Machine-learning estimates, not calculations

compound	theory	remark	interfacial work of separation [J/m^2]
hexagonal YGa$_{2}$(10$\bar{1}$1)/cubic BaF$_{2}$(111) interface	ML-r2SCAN+rVV10	this method failed a lab check: work of separation	0.8
tetragonal Ba$_{2}$Nb$_{5}$O$_{9}$(001)/stannite Cu$_{2}$CdSnTe$_{4}$(001) interface	ML-r2SCAN+rVV10	this method failed a lab check: work of separation	1